Machine-learning estimates:

Calculations on the Cd0.25Mg0.75S0.3125Se0.6875/CdS0.625Se0.375 heterojunction grown on GaAs(110) with ML-HSE06+SOC (remark: this method failed a lab check) yield a conduction band lineup (second layer measured from the first layer) of -0.84 eV.